| Compound | Space group | Method | Estimated least direct gap [eV] |
|---|---|---|---|
| TiHf2O6 | P1 | ML-r2SCAN | 3.47 |
| ZnGeSb2 | I-42d | ML-GW (G0W0@HSE06) | 0.64 |
| KRbTl2Hg2Cl12 | P312 | ML-r2SCAN+rVV10 | 2.35 |
| C12H9Br3N2Hf | P-1 | ML-r2SCAN+rVV10 | 2.25 |
| Ag11Zn6Si6SbS24 | P1 | ML-r2SCANh | 2.30 |
| Ca4Ta2SbNO6 | C2 | ML-HSE06 | 1.65 |
| K2CeSe3 | C2/m | ML-r2SCAN | 1.22 |
| BaRaSrSnTe4 | Cm | ML-HSE06 | 2.00 |
| Mg9Zn2In4Pb3S20 | P2 | ML-r2SCAN+rVV10 | 2.34 |
| RaCe2MgS5 | I4/mcm | ML-HSE06 | 2.48 |
| MgGa2S4 | P-42m | ML-HSE06 | 3.24 |
| La4CeOsSeCl5 | C2/c | ML-r2SCAN+rVV10 | 0.42 |